| crystal | space group | system | functional | remark | result |
|---|---|---|---|---|---|
| Sc₂GeO₅ | C2/c | - | ML-r²SCAN+rVV10 | - | energy of formation -3.16 eV per atom |
| Fe2Ti2O8(OH)2·H2O | P-1 | - | ML-r²SCAN+U+rVV10 | - | shear modulus 31.9 GPa |
| GaCaC₃ (11-20) surface | P6₃/mmc | - | ML-r²SCAN | - | surface energy 0.88 J/m² |
| TaIr₃ (111) [Pm-3m]/CaTiO₃ (001) [Pnma] interface | - | - | ML-r²SCAN+rVV10 | this method failed a lab check | work of separation 2.06 J/m² |
| Nb₅LiK₄O₁₅ | Pm | - | ML-r²SCAN | - | electronic permittivity 4.90 |
| monolayer MoSi2N4 on Pt3Sn(111) | - | - | ML-r²SCAN+rVV10 with HSE06 band edges | this method failed a lab check | electron barrier 0.95 eV |
| Li3ZrGaRh4 | I4/mmm | - | ML-r²SCAN | - | plasma frequency 5.07 eV |
| Pd (001) deposited on Hf-ended orthorhombic perovskite-structured SrHfO₃ (010) | - | - | ML-r²SCAN+rVV10 | this method failed a lab check | work of separation 1.53 J/m² |
| Ba2RaPt2O7 | Cmc21 | (100) surface | ML-r²SCAN | - | ionization potential 2.76 eV |
| CuGaTe₂ (110) [I-42d]/InF₃ (01-12) [R-3c] heterointerface, coincidence cell 2 | - | - | ML-r²SCAN+rVV10 with HSE06 band edges | - | valence offset (film less substrate) 5.38 eV |
| Ba7Ca7Ge9O40 | Amm2 | - | ML-r²SCAN | - | mean linear thermal expansion at 300 K 9.2 ppm/K |
| Zr₃Cu₄Si₂–AlP (001) interface | - | - | ML-r²SCAN with HSE06 band edges | this method failed a lab check | electron barrier 0.47 eV |
| ScRu6Ga5 | Immm | (110) surface | ML-r²SCAN | - | work function 4.46 eV |
| Mo₇La₇O₃₀ | P-1 | - | ML-r²SCAN+U | - | shear modulus 44.3 GPa |
| a-NbLaZnOx (Nb:La:Zn = 43:33:24) | - | - | ML-r²SCAN | a learned potential made the glass | static dielectric constant 22.3 |
| ErGa3 on SiGe(001) | - | - | ML-r²SCAN with HSE06 band edges | this method failed a lab check; 4f levels left out | electron barrier 0.39 eV |